Estimates from a network trained on simulations for known or invented materials (not simulated directly)

We ran ML-r²SCAN with HSE06 band edges on AuSn on AlN(10-10) (remark: this method failed a lab check) and found that its barrier height ΦBp is 2.90 eV.
We ran ML-DFT (r2SCAN) on Ca4ZnIn3 (Pmm2) and found that its elastic stiffness C11 is 54 GPa.
When MnAu5Zn6 (Immm) is calculated with ML-DFT (r2SCAN), the energy of formation including the spin-orbit interaction is -0.22 eV atom⁻¹.
When BiGaSc6 (P4/mmm) is calculated with ML-DFT (r2SCAN), the bare Drude plasma energy is 2.74 eV.
When Pd2MnCr (C2/m) is calculated with ML-DFT (r2SCAN), the lowest unscreened intraband plasma energy over electric-field directions is 2.87 eV.
We ran ML-DFT (r2SCAN) on Mg3FeNdB (P6/mmm) (remark: 4f moments left out) and found that its largest atomic magnetic moment is 2.46 μ_B.
When Hf3Mg3Cr2In4Sn4 (P4/mmm) is calculated with ML-DFT (r2SCAN), the mean acoustic wave velocity is 2.36 km/s.
When amorphous Pb0.35Ti0.3Bi0.25B0.1O1.475 is calculated with ML-r²SCAN with HSE06's shift (remark: a learned potential made the glass; this method failed a lab check), the index of refraction at 633 nm is 2.296.
We ran ML-DFT (r2SCAN) on Pt7Zn (Fm-3m) and found that its elastic stiffness C11 is 322 GPa.
When amorphous Si50B43Hf7 oxide is calculated with ML-r²SCAN with HSE06's shift (remark: a learned potential made the glass; this method failed a lab check), the index of refraction at 633 nm is 1.504.
When AlCo2U2 (P4/mbm) is calculated with ML-DFT (r2SCAN), the r.m.s. Fermi speed is 2.07 ×10⁵ m/s.
We ran ML-DFT (r2SCAN) on W4NbTi2Hf2N (C2/m) and found that its electronic density of states at the Fermi level N(EF) is 0.82 per eV per atom.
We ran ML-r²SCAN shifted to the HSE06 gap on lanthanum(III) formate (R3m) and found that its νd is 54.7.
When Co2Fe6MnCa3 (P1) is calculated with ML-DFT (r2SCAN), the crystallographic density Dx is 5.19 g/cm^3.
When Al3CuLa3Si2 (P-62m) is calculated with ML-DFT (r2SCAN), the bulk resistivity times mean free path along the axis where the product is largest is 32.5 ×10⁻¹⁶ Ω m².
We ran ML-r²SCAN+SOC on LiNa2KH4 (Cmcm) and found that its VB spin-splitting coefficient α is 0.0000 eV Å.
When HfTi3Si4 (Pm) is calculated with ML-DFT (r2SCAN), the elastic stiffness C12 is 88 GPa.
We ran ML-DFT (r2SCAN) on Pt2ZnAl4 (P-6m2) and found that its ε2 at 0.5 eV excluding the intraband (Drude) term is 56.
When TiZrSiSb (P-6m2) is calculated with ML-DFT (r2SCAN), the crystallographic density Dx is 6.04 g/cm^3.
We ran ML-DFT (r2SCAN) on CuLi6B4S10 (P-1) (temp. 300 K) and found that its wave-like tunneling share of κL in percent is 19.2.
When CuBa2O2F2 (I4/mmm) is calculated with ML-hybrid DFT (HSE06), the reflectivity below the band gap is 0.092.
We ran ML-r²SCAN+rVV10 on BiLa2S (R-3m) and found that its transverse speed of sound is 2.29 km/s.
When AgGaOSe (P21/c) is calculated with ML-r²SCAN shifted to the HSE06 gap, the estimated optical absorption onset relative to Eg is 0.211 eV.
When a neutral Si vacancy in LiRhSi2O6 (C2/c) (Si-rich) is calculated with ML-DFT (r2SCAN), the formation energy before geometry optimization is 12.6 eV.